Rough figures, taken from calculations and perturbed at random

approximate HSE06 predicts that the first-neighbour pair formed by B on the Si sublattice and Ge on the Si sublattice in 4H-SiC has an association energy for B_Si(-1) + Ge_Si(0) → B_Si–Ge_Si(-1) of -0.19 eV.